Estimated by a model fitted to DFT

According to surrogate HSE06, a Lu<sub>Hf</sub>-C<sub>Hf</sub> pair in monoclinic HfO<sub>2</sub> (space group No. 14) has a binding energy E<sub>b</sub> for C<sub>Hf</sub><sup>•</sup> + Lu<sub>Hf</sub>′ ⇌ (C<sub>Hf</sub>–Lu<sub>Hf</sub>)<sup>×</sup> (positive if bound) of 0.78 eV.
According to ML-predicted HSE06, a Zr<sub>Al</sub>-Ga<sub>O</sub> pair in alpha-Al<sub>2</sub>O<sub>3</sub> (space group No. 167) has a binding energy E<sub>b</sub> for Ga<sub>O</sub>′ + Zr<sub>Al</sub><sup>×</sup> ⇌ (Ga<sub>O</sub>–Zr<sub>Al</sub>)′ (positive if bound) of 2.04 eV.
At the ML-HSE06 level, a Li<sub>i</sub>-Bi<sub>C</sub> pair in 4H-SiC (space group No. 186) shows a binding energy E<sub>b</sub> for neutral defects (positive if bound) of 1.8 eV.
According to ML-HSE06, an Au<sub>Si</sub>-Al<sub>Si</sub> pair in Si has a binding energy E<sub>b</sub> for Al<sub>Si</sub>′ + Au<sub>Si</sub><sup>•</sup> + h⁺ ⇌ (Al<sub>Si</sub>–Au<sub>Si</sub>)<sup>•</sup> (positive if bound) of 1.27 eV.
At the ML-estimated HSE06 level, Cu on Ga's site next to interstitial vanadium (V, which isn't a vacancy) in zinc-blende GaAs (space group F-43m) shows a binding energy E<sub>b</sub> for Cu<sub>Ga</sub>′ + vanadium<sub>i</sub><sup>•</sup> ⇌ (Cu<sub>Ga</sub>–vanadium<sub>i</sub>)<sup>×</sup> (positive if bound) of 1.43 eV.
At the estimated HSE06 level, a Va<sub>Zr</sub>-Mn<sub>Zr</sub> pair in baddeleyite (ZrO<sub>2</sub>) shows a binding energy E<sub>b</sub> for Mn<sub>Zr</sub>′ + Va<sub>Zr</sub>′′′′ ⇌ (Mn<sub>Zr</sub>–Va<sub>Zr</sub>)′′′′′ (positive if bound) of -0.36 eV.